# Neural-network predictions

According to ML-DFT (r2SCAN), orthorhombic iron gallium nitride FeGa2N3 [Cmc21] has a θD (from mean phonon frequency) of 762 K.
At the ML-r²SCAN+U level, rhombohedral magnesium iron platinum oxide Mg2FePtO6 [R3] shows a θD (from mean phonon frequency) of 716 K.
At the ML-DFT (r2SCAN) level, η-W3Co3C shows a θD (from mean phonon frequency) of 450 K.
At the ML-DFT (r2SCAN) level, cubic manganese aluminum carbide Mn3AlC [Pm-3m] shows a θD (from mean phonon frequency) of 566 K.
At the ML-DFT (r2SCAN) level, Sc2Ge2O7 [P43212] shows a θD (from mean phonon frequency) of 778 K.
According to ML-DFT (r2SCAN), hexagonal K8SiO6 [P63cm] has a θD (from mean phonon frequency) of 491 K.
According to ML-DFT (r2SCAN), orthorhombic lanthanum vanadium antimonide LaVSb [Pnma] has a θD (from mean phonon frequency) of 251 K.
At the ML-DFT (r2SCAN) level, orthorhombic CsRbAsPH4O8 [Pna21] shows a θD (from mean phonon frequency) of 1322 K.
At the ML-DFT (r2SCAN) level, AgCoO2 [P21] shows a θD (from mean phonon frequency) of 579 K.
According to ML-DFT (r2SCAN), Fe3GaC [R-3m] has a θD (from mean phonon frequency) of 549 K.
At the ML-DFT (r2SCAN) level, rhombohedral sodium lutetium sulfide Na3LuS3 [R3c] shows a θD (from mean phonon frequency) of 337 K.
According to ML-DFT (r2SCAN), rhombohedral potassium rhenium telluride KRe2Te3 [R-3m] has a θD (from mean phonon frequency) of 248 K.